These calculated values have been blurred a little, so none is exact

α-Al2O3, 1NN complex of substitutional N on the O site with Ca on the Al sublattice; approximate HSE06 (remark: Ca_Al–N_O(+5) may not be converged; Ca_Al–N_O(+4) can rearrange into a lower defect; Ca_Al–N_O(+4) may not be converged; the host may rearrange around Ca_Al–N_O(+4)); transition level for +5/+4 relative to the VBM: -0.34 eV
diamond (C), nearest-neighbour configuration of the Sn_C substitutional defect and one Sn atom in place of a host C atom; approximate HSE06 (remark: Sn_C–Sn_C(+1) may not be converged; Sn_C–Sn_C(0) may not be converged); transition level above valence band (+1/0): 1.8 eV
rhombohedral perovskite LaAlO3, Mg on the Al sublattice next to N occupying one O site; approximate HSE06 (remark: Mg_Al–N_O(+1) has rearranged away from the named sites; the host may rearrange around Mg_Al–N_O(+1)); ε(+1/-1) − E_V: 1.78 eV
HfO2 (Pca21), one Ta atom in place of a host Hf atom next to N on the O sublattice; approximate HSE06 (remark: some electrons of N_O–Ta_Hf(-3) may be the host's own); transition level above valence band (-1/-3): 5.18 eV